Machine-learning estimates for known or invented materials (not first-principles results).

Compound & Theory & Interface energy [J/m²] \\
\hline
VPd$_2$ deposited on BP(110) & ML-r²SCAN & 1.2 \\